# Learned estimates of DFT results for possibly hypothetical materials (not first-principles results)

When the interface of Hg0.375Zn0.625S0.25Te0.75 with CdxMg1−xS (x = 0.25), (001) orientation, at the in-plane lattice constant of GaAs is calculated with ML-HSE06+SOC (remark: this method failed a lab check), the valence band offset ΔEv (positive if lower in Cd0.25Mg0.75S) is 2.32 eV.